compound  space group  functional  result
(121)-oriented AlAgY surface  No. 62  ML-RPBE  ΔE_ads(CO) at the RPBE level -1.22 eV
(11-20)-oriented Rh8Mg3La surface  No. 160  an ML model of the study of adsorption in HSE06+D4 (starting from r²SCAN's structures)  H* adsorption energy ΔE_ads (hybrid DFT, HSE06+D4) -0.98 eV
(110)-oriented Al2Nb3C surface  No. 213  ML-RPBE  ΔE_H (RPBE) -0.89 eV
(110)-oriented NbInZn2N4 surface  No. 6  ML-RPBE  ΔE_H (RPBE) -0.57 eV